Values estimated by a neural network for real and hypothetical materials (not simulated directly)

Cd2Si2SbP3 (C2) (300 K) was studied in ML-r2SCAN+rVV10, where its κ_lat equals 8.2 W/m·K.